# Values estimated by a neural network for possibly hypothetical materials

Compound & Functional & Remark & Density [g/cm³] \\
\hline
amorphous Al$_{0.76}$Na$_{0.24}$O$_{1.26}$ & ML-r2SCAN+rVV10 & a learned potential made the glass & 2.79 \\
amorphous Fe74P7O9Si10 & ML-r2SCAN & a learned potential made the glass & 6.83 \\
amorphous Zr$_{0.61}$Sc$_{0.28}$Al$_{0.11}$ & ML-r2SCAN & a learned potential made the glass & 5.25 \\
amorphous Te$_{0.79}$Hf$_{0.21}$ & ML-r2SCAN+rVV10 & a learned potential made the glass & 6.57 \\
amorphous aluminum silicon oxynitride (Si/(Al+Si) = 0.36, N/(N+O) = 0.49) & ML-r2SCAN+rVV10 & a learned potential made the glass & 3.02 \\
amorphous Ag$_{0.51}$Te$_{0.37}$Zn$_{0.12}$ & ML-r2SCAN+rVV10 & a learned potential made the glass & 7.54 \\
amorphous Te7In8Se85 & ML-r2SCAN+rVV10 & a learned potential made the glass & 4.62 \\
amorphous Fe$_{0.64}$B$_{0.27}$Zr$_{0.09}$ & ML-r2SCAN & a learned potential made the glass & 7.10 \\
amorphous Zr$_{0.38}$La$_{0.34}$Hf$_{0.28}$O$_{1.83}$ & ML-r2SCAN+rVV10 & a learned potential made the glass & 6.80 \\
amorphous aluminum scandium tungsten oxynitride (Sc/(Al+Sc+W) = 0.21, W/(Al+Sc+W) = 0.05, N/(N+O) = 0.38) & ML-r2SCAN+rVV10 & a learned potential made the glass & 3.63 \\
amorphous S$_{0.67}$Ge$_{0.25}$Te$_{0.08}$ & ML-r2SCAN+rVV10 & a learned potential made the glass & 2.85 \\
amorphous Hf60Lu30Al10 oxide & ML-r2SCAN+rVV10 & a learned potential made the glass & 8.92 \\
amorphous magnesium tin oxynitride (Sn/(Mg+Sn) = 0.26, N/(N+O) = 0.56) & ML-r2SCAN+rVV10 & a learned potential made the glass & 4.20 \\
amorphous silicon germanium oxynitride (Ge/(Si+Ge) = 0.3, N/(N+O) = 0.64) & ML-r2SCAN+rVV10 & a learned potential made the glass & 3.40 \\
amorphous Co$_{0.51}$Fe$_{0.26}$Y$_{0.23}$ & ML-r2SCAN & a learned potential made the glass & 6.89 \\
amorphous La$_{0.71}$Hf$_{0.21}$Sc$_{0.08}$O$_{1.6}$ & ML-r2SCAN+rVV10 & a learned potential made the glass & 6.74 \\